ML estimates for known or invented materials (not calculations)

| crystal | space group | system | functional | lattice thermal diffusivity (D_lat) [mm²/s] |
|---|---|---|---|---|
| Cd₂Tl₁₂Ca₆Sr₃Br₃₄ | P-1, no. 2 | at 300 K | ML-r2SCAN+rVV10 | 0.280 |
| ordered MgTe₀.₅S₀.₅ | P3m1, no. 156 | at 300 K | ML-DFT-r2SCAN | 7.6 |
| Ga₃Al₁₃CaO₂₅ | P2₁/c, no. 14 | at 300 K | ML-DFT-r2SCAN | 2.29 |
| Mg2TaN3 | C2/c | at 300 K | ML-DFT-r2SCAN | 9.1 |
| SrBiAsO₄ | P-1, no. 2 | at 300 K | ML-DFT-r2SCAN | 0.94 |
| ordered Ba₀.₅Sr₀.₅MgP₂O₇ | P2₁/c, no. 14 | at 300 K | ML-r2SCAN+U | 0.99 |
| InGaSiAg₂Se₆ | P2₁/c, no. 14 | at 300 K | ML-DFT-r2SCAN | 0.299 |
| LaFeRhO4 | Imma | at 300 K | ML-r2SCAN+U | 2.29 |
| DyTlP₂Se₆ | P2₁, no. 4 | at 300 K | ML-r2SCAN+rVV10 | 0.41 |
| Sc₂BiO₅ | P2₁/c, no. 14 | at 300 K | ML-r2SCAN+rVV10 | 1.17 |
| In₂Ca₅Na₂As₂P₄ | Amm2, no. 38 | at 300 K | ML-r2SCAN+rVV10 | 1.08 |
| RbY₂F₇ | P2₁/c, no. 14 | at 300 K | ML-DFT-r2SCAN | 0.75 |
| CTGS (TaGa₃Ca₃Si₂O₁₄) | - | at 300 K | ML-DFT-r2SCAN | 0.49 |
| CaTiO3 | R-3 | at 300 K | ML-DFT-r2SCAN | 2.92 |
| MgSrBaSi₂O₇ | P2₁, no. 4 | at 300 K | ML-DFT-r2SCAN | 1.31 |
| PtZnAg₂S₄ | P2₁/c, no. 14 | at 300 K | ML-DFT-r2SCAN | 0.60 |
| CoBa₂N₂ | I4/mmm, no. 139 | at 300 K | ML-DFT-r2SCAN | 2.00 |
| Hg₃AsSe₄Cl | I-42m, no. 121 | at 300 K | ML-r2SCAN+rVV10 | 0.315 |
| Mn2ZrGe4O12 | P4/nbm | at 300 K | ML-r2SCAN+U | 1.61 |
| ordered Hg₀.₃₇₅Zn₀.₆₂₅Se | Pm, no. 6 | at 300 K | ML-DFT-r2SCAN | 0.54 |
| CoCe₂BaSe₅ | P-4, no. 81 | at 300 K | ML-DFT-r2SCAN | 0.51 |
| SrAlIrO6 | P312 | at 300 K | ML-DFT-r2SCAN | 1.86 |
| Mg₃S₄ | P-3m1, no. 164 | at 300 K | ML-DFT-r2SCAN | 2.10 |
| In₂Pt₂NiZr₃Te | Imm2, no. 44 | at 300 K | ML-DFT-r2SCAN | 4.0 |
| CaNiV2O7 | P-1 | at 300 K | ML-r2SCAN+U | 1.20 |
| Sr₃Ga₂Se₆O₁₈ | R-3c, no. 167 | at 300 K | ML-DFT-r2SCAN | 1.01 |
| AgAlLu4S8 | P1 | at 300 K | ML-DFT-r2SCAN | 0.81 |
| Lu₃YbO₆ | C2/c, no. 15 | at 300 K | ML-DFT-r2SCAN | 3.28 |
| Sr2Ti3O8 | P-1 | at 300 K | ML-r2SCAN+U | 1.13 |
| BiZnMg₂Sb | Cmc2₁, no. 36 | at 300 K | ML-r2SCAN+rVV10 | 0.62 |
| Mo₂ZnU₄Se₇O₁₀ | P6₃/m, no. 176 | at 300 K | ML-DFT-r2SCAN | 1.36 |
| ScHTe | P6₃/mmc, no. 194 | at 300 K | ML-DFT-r2SCAN | 5.0 |